## BaZn3(TiO3)4 (space group R32, no. 155)
ML-HSE results
clamped-ion dielectric permittivity ε(∞): 4.96

## glassy 39.2Al2O3-20.8P2O5-40ZrO2 (mol%)
ML-r2SCAN with HSE06's shift results
remark: a learned potential made the glass; this method failed a lab check
predicted E_g (Tauc): 5.67 eV

## amorphous Ag28As23Se49
ML-r²SCAN results
remark: a learned potential made the glass
zero-frequency dielectric constant: 19.9

## Hg4Nb2O9 (space group P21, no. 4), native O interstitial (O_i)
ML-r2SCAN with HSE06 band edges results
remark: further charges may be stable
(+1/0) defect level above the top of the valence band: 0.93 eV

## TmFeAl3 (space group Pm-3m)
ML-r²SCAN results
unscreened plasma frequency: 2.18 eV

## CuZn (110)–LiF (110) (rock salt type) interface
ML-r2SCAN+rVV10 results
remark: this method failed a lab check
work of interfacial separation per unit area: 0.48 J/m2

## glassy 81WO3-19SiO2 (mol%)
ML-r2SCAN+rVV10 results
remark: a learned potential made the glass
E_form: -2.32 eV per atom

## C14H15NO2 (space group Aea2)
ML-r2SCAN+rVV10 results
remark: without LO-TO splitting
maximum zone-center phonon frequency (no LO-TO splitting): 3200 cm^-1

## Cu2HgIrTe4 (space group I-42m, no. 121), neutral vacant Cu site (Vac_Cu), Cu-rich limit
ML-r2SCAN+rVV10 results
E_f: 0.45 eV

## β-AlxIn1−xGaO3 (x = 0.75)/β-(AlxGa1−x)2O3 (x = 0.625) heterojunction, coherently strained to (001)-oriented β-Y2O3
an ML model of a dielectric-dependent hybrid+SOC results
remark: this method failed a lab check
conduction band offset (β-Al1.25Ga0.75O3 relative to β-Al0.75In0.25GaO3): 0.66 eV

## I4/mmm In(110) on Immm Nb3B4(001)
ML-r2SCAN+rVV10 results
remark: this method failed a lab check
interface separation energy: 2.97 J/m2

## RbSrBr3 (space group R3c, no. 161)
ML-r²SCAN results
predicted band gap: 5.14 eV

## LuCuS2 (space group P21/c)
ML-r²SCAN results
enthalpy of formation: -1.54 eV per atom

## CoZr gate on amorphous ZrO2
ML-r²SCAN results
remark: a learned potential made the glass; this method failed a lab check
effective work function: 3.72 eV

## diphosphorus tetrabromide(010) slab (space group P-1, no. 2)
ML-r²SCAN results
E_surf: 0.05 J/m2

## BaFe2(SO3)4 (space group P2/m, no. 10), evaluated at temperature T = 300 K
ML-r²SCAN results
lattice thermal conductivity κ_l in the absence of isotopic disorder: 2.12 W/(m·K)